## a-Al2O3 with a SnV metal gate
ML-r2SCAN results
remark: a learned potential made the glass
work of separation with slabs frozen at the interface geometry: 0.43 J/m^2

## a-SiO2 with a RhW metal gate
ML-r2SCAN results
remark: a learned potential made the glass
work of separation with slabs frozen at the interface geometry: 0.97 J/m^2

## Au3Ca on amorphous ZrO2
ML-r2SCAN results
remark: a learned potential made the glass
work of separation with slabs frozen at the interface geometry: 1.75 J/m^2

## a-HfSiO4 with a crystalline OsC metal gate, interfacial oxygen 4.5 nm⁻²
ML-r2SCAN results
remark: a learned potential made the glass
work of separation with slabs frozen at the interface geometry: 1.45 J/m^2

## Nb3La on amorphous SiO2
ML-r2SCAN results
remark: a learned potential made the glass
work of separation with slabs frozen at the interface geometry: 2.09 J/m^2

## crystalline Sr3TaN4 on amorphous ZrO2
ML-r2SCAN results
remark: a learned potential made the glass
work of separation with slabs frozen at the interface geometry: 2.99 J/m^2

## a-Al2O3 with a crystalline Ag3Lu metal gate
ML-r2SCAN results
remark: a learned potential made the glass
work of separation with slabs frozen at the interface geometry: 2.15 J/m^2

## a-HfO2 with a Cu3Ni metal gate
ML-r2SCAN results
remark: a learned potential made the glass
work of separation with slabs frozen at the interface geometry: 1.43 J/m^2

## a-ZrO2 with an IrSb metal gate
ML-r2SCAN results
remark: a learned potential made the glass
work of separation with slabs frozen at the interface geometry: 0.15 J/m^2

## a-ZrO2 with a Sc3Ag metal gate
ML-r2SCAN results
remark: a learned potential made the glass
work of separation with slabs frozen at the interface geometry: 4.62 J/m^2

## Re3Ti on amorphous ZrO2
ML-r2SCAN results
remark: a learned potential made the glass
work of separation with slabs frozen at the interface geometry: 3.59 J/m^2

## a-Al2O3 with an Au3Pt metal gate
ML-r2SCAN results
remark: a learned potential made the glass
work of separation with slabs frozen at the interface geometry: 0.63 J/m^2

## a-HfO2 with a crystalline HfAlC2 metal gate, interfacial oxygen 2 nm⁻²
ML-r2SCAN results
remark: a learned potential made the glass
work of separation with slabs frozen at the interface geometry: 3.67 J/m^2

## Pt3Hf on amorphous HfO2 with 7 O/nm² between them
ML-r2SCAN results
remark: a learned potential made the glass
work of separation with slabs frozen at the interface geometry: 3.83 J/m^2

## crystalline CuNi on amorphous HfO2
ML-r2SCAN results
remark: a learned potential made the glass
work of separation with slabs frozen at the interface geometry: 1.22 J/m^2

## NiTc on amorphous ZrO2
ML-r2SCAN results
remark: a learned potential made the glass
work of separation with slabs frozen at the interface geometry: 2.29 J/m^2

## crystalline Ti3Ba on amorphous Al2O3
ML-r2SCAN results
remark: a learned potential made the glass
work of separation with slabs frozen at the interface geometry: 3.15 J/m^2

## a-ZrO2 with a Ta3Cd metal gate
ML-r2SCAN results
remark: a learned potential made the glass
work of separation with slabs frozen at the interface geometry: 1.80 J/m^2

## a-Al2O3 with a SbIn metal gate, interfacial oxygen 7 nm⁻²
ML-r2SCAN results
remark: a learned potential made the glass
work of separation with slabs frozen at the interface geometry: 2.27 J/m^2

## a-HfO2 with an AlNb metal gate
ML-r2SCAN results
remark: a learned potential made the glass
work of separation with slabs frozen at the interface geometry: 2.15 J/m^2

## BaOs on amorphous ZrO2 with 2 O/nm² between them
ML-r2SCAN results
remark: a learned potential made the glass
work of separation with slabs frozen at the interface geometry: 2.53 J/m^2

## a-SiO2 with a CaMn metal gate
ML-r2SCAN results
remark: a learned potential made the glass
work of separation with slabs frozen at the interface geometry: 2.53 J/m^2

## crystalline TaVN2 on amorphous Al2O3
ML-r2SCAN results
remark: a learned potential made the glass
work of separation with slabs frozen at the interface geometry: 1.73 J/m^2

## a-HfSiO4 with a La metal gate
ML-r2SCAN results
remark: a learned potential made the glass
work of separation with slabs frozen at the interface geometry: 2.84 J/m^2